Machine-learning estimates for possibly hypothetical materials:

| Compound | Method | Remark | Result |
|---|---|---|---|
| junction between GaAs0.875P0.125 and AlAs on In0.125Ga0.875As(001) | ML-HSE06 with spin–orbit coupling | this method failed a lab check | valence-band edge of GaAs0.875P0.125 above that of AlAs 0.6 eV |
| junction between AlAs0.375Sb0.625 and In0.4375Al0.5625As on InP(001) | ML-HSE06 with spin–orbit coupling | this method failed a lab check | valence-band edge of AlAs0.375Sb0.625 above that of In0.4375Al0.5625As 0.4 eV |
| junction between InP and In0.5Ga0.5As0.8125P0.1875 on Hg0.5Cd0.5S(110) | ML-HSE06 with spin–orbit coupling | this method failed a lab check | valence-band edge of InP above that of In0.5Ga0.5As0.8125P0.1875 -0.4 eV |
| junction between Si0.71875Ge0.28125 and GaAs0.875P0.125 on Ge(110) | ML-HSE06 with spin–orbit coupling | this method failed a lab check | valence-band edge of Si0.71875Ge0.28125 above that of GaAs0.875P0.125 0.2 eV |
| junction between Zn0.75Mg0.25Se and Ge0.875Sn0.125 on In0.125Al0.875As(001) | ML-HSE06 with spin–orbit coupling | this method failed a lab check | valence-band edge of Zn0.75Mg0.25Se above that of Ge0.875Sn0.125 -1.9 eV |
| junction between In0.1875Al0.8125As and In0.125Ga0.875As0.6875P0.3125 on InP(001) | ML-HSE06 with spin–orbit coupling | this method failed a lab check | valence-band edge of In0.1875Al0.8125As above that of In0.125Ga0.875As0.6875P0.3125 -0.4 eV |
| junction between In0.4375Ga0.5625As and GaAs0.5Sb0.5 on InP(110) | ML-HSE06 with spin–orbit coupling | this method failed a lab check | valence-band edge of In0.4375Ga0.5625As above that of GaAs0.5Sb0.5 -0.4 eV |
| junction between MgS0.25Se0.75 and Hg0.5Cd0.5Se on Zn0.125Cd0.875Se(001) | ML-HSE06 with spin–orbit coupling | this method failed a lab check | valence-band edge of MgS0.25Se0.75 above that of Hg0.5Cd0.5Se -1.1 eV |
| junction between Al0.6875Ga0.3125As and Hg0.25Mg0.75Se on GaAs(001) | ML-HSE06 with spin–orbit coupling | this method failed a lab check | valence-band edge of Al0.6875Ga0.3125As above that of Hg0.25Mg0.75Se 0.8 eV |
| In0.0625Ga0.9375Sb/GaAs0.0625Sb0.9375 on GaAs(001) | ML-HSE06 with spin–orbit coupling | this method failed a lab check | valence-band edge of In0.0625Ga0.9375Sb above that of GaAs0.0625Sb0.9375 0.1 eV |
| AlAs0.25Sb0.75/In0.125Al0.875As0.3125Sb0.6875 on In0.125Al0.875Sb(001) | ML-HSE06 with spin–orbit coupling | this method failed a lab check | valence-band edge of AlAs0.25Sb0.75 above that of In0.125Al0.875As0.3125Sb0.6875 0.0 eV |
| ZnTe/In0.5625Ga0.4375As0.875P0.125 on In0.75Al0.25As(001) | ML-HSE06 with spin–orbit coupling | this method failed a lab check | valence-band edge of ZnTe above that of In0.5625Ga0.4375As0.875P0.125 0.0 eV |
| junction between In0.1875Al0.125Ga0.6875As0.625P0.375 and In0.25Al0.75As0.8125P0.1875 on In0.125Ga0.875As(001) | ML-HSE06 with spin–orbit coupling | this method failed a lab check | valence-band edge of In0.1875Al0.125Ga0.6875As0.625P0.375 above that of In0.25Al0.75As0.8125P0.1875 0.3 eV |
| InP0.375Sb0.625/InSb on In0.875Ga0.125Sb(001) | ML-HSE06 with spin–orbit coupling | this method failed a lab check | valence-band edge of InP0.375Sb0.625 above that of InSb -0.1 eV |
| GaAs/Zn0.875Mg0.125S0.125Se0.875 on Al0.875Ga0.125P(001) | ML-HSE06 with spin–orbit coupling | this method failed a lab check | valence-band edge of GaAs above that of Zn0.875Mg0.125S0.125Se0.875 1.1 eV |
| junction between InSb and In0.875Al0.125As0.5625P0.4375 on InP(001) | ML-HSE06 with spin–orbit coupling | this method failed a lab check | valence-band edge of InSb above that of In0.875Al0.125As0.5625P0.4375 1.4 eV |
| AlSb/In0.5625Al0.4375P on AlSb(001) | ML-HSE06 with spin–orbit coupling | this method failed a lab check | valence-band edge of AlSb above that of In0.5625Al0.4375P 0.4 eV |
| GaAs0.875Sb0.125/GaAs0.3125Sb0.6875 on InP(001) | ML-HSE06 with spin–orbit coupling | this method failed a lab check | valence-band edge of GaAs0.875Sb0.125 above that of GaAs0.3125Sb0.6875 -0.3 eV |
| Al0.875Ga0.125As/In0.1875Al0.6875Ga0.125As on In0.125Ga0.875As(001) | ML-HSE06 with spin–orbit coupling | this method failed a lab check | valence-band edge of Al0.875Ga0.125As above that of In0.1875Al0.6875Ga0.125As -0.1 eV |
| junction between GaSb and In0.625Al0.375As0.8125Sb0.1875 on In0.0625Al0.9375Sb(001) | ML-HSE06 with spin–orbit coupling | this method failed a lab check | valence-band edge of GaSb above that of In0.625Al0.375As0.8125Sb0.1875 0.5 eV |
| CdS0.75Te0.25/In0.375Al0.4375Ga0.1875Sb on In0.75Al0.25P(001) | ML-HSE06 with spin–orbit coupling | this method failed a lab check | valence-band edge of CdS0.75Te0.25 above that of In0.375Al0.4375Ga0.1875Sb -1.5 eV |
| GaAs/ZnS on InAs(001) | ML-HSE06 with spin–orbit coupling | this method failed a lab check | valence-band edge of GaAs above that of ZnS 1.1 eV |
| junction between In0.9375Ga0.0625As0.9375Sb0.0625 and In0.625Al0.1875Ga0.1875As0.75Sb0.25 on In0.1875Al0.8125As0.1875Sb0.8125(001) | ML-HSE06 with spin–orbit coupling | this method failed a lab check | valence-band edge of In0.9375Ga0.0625As0.9375Sb0.0625 above that of In0.625Al0.1875Ga0.1875As0.75Sb0.25 -0.1 eV |
| junction between In0.375Ga0.625As0.5Sb0.5 and AlSb on InP(001) | ML-HSE06 with spin–orbit coupling | this method failed a lab check | valence-band edge of In0.375Ga0.625As0.5Sb0.5 above that of AlSb 0.1 eV |